Estimates, from a fitted model

# ML-estimated band gap energy [eV]; ML-estimated enthalpy of formation [eV/atom]
orthorhombic Sr$_{1.88}$Rb$_{0.12}$SnO$_{4}$ (Cmce, no. 64), 4.49 -2.74
As1 Na1 Nb2 S10, 1.75 -0.70
Sb$_{2}$Se$_{1.4}$S$_{1.6}$, 1.40 -0.27
cubic Cs3 O1 Pt1 (Pm$\bar{3}$m, no. 221), 1.23 -0.80
Ca1 Cd1 S4 Sn1, 2.48 -1.10
erbium palladium aluminum sulfide (ErPd₂.₄Al₀.₆S₄), 1.25 -1.11
trigonal Hf$_{0.14}$Ti$_{0.86}$Se$_{2}$ (P$\bar{3}$m1, no. 164), 0.08 -1.25
O7 Pt1 Tb4, 2.47 -3.29
Ga3 Ho1 O6, 4.75 -2.69
Bi2 Ca1 O10 Zr3, 3.53 -2.92
S1 Te6 Tl9 Y1 Zn1, 0.72 -0.49
Cs$_{3}$Sb$_{0.54}$Bi$_{1.46}$Cl$_{9}$, 2.89 -1.61
Bi1 Nd1 O8 P2, 4.42 -2.67
Cu3SbS4F, 1.22 -0.50
cubic La$_{0.5}$Tl$_{1.5}$O$_{3}$ (Ia$\bar{3}$, no. 206), 2.23 -1.57
Ba1 Li2 S4 Si1, 4.22 -1.64
Cu$_{0.5}$GePb$_{1.645}$Sn$_{0.105}$S$_{4}$, 1.52 -0.49
V$_{2}$NiB$_{0.06}$O$_{5.94}$, 1.74 -2.11
Ag2 In2 S6 Si1, 2.41 -0.63
terbium ruthenate (Tb$_{2}$Ru$_{2}$O$_{7}$), 0.62 -2.50
Fe2 K1 O5 P1, 3.11 -2.16
Ce2 S4 Sr1, 2.10 -2.46
Bi3 C1 Cs1 O7, 3.00 -1.49
B5 Cs1 H2 O9, 6.63 -2.38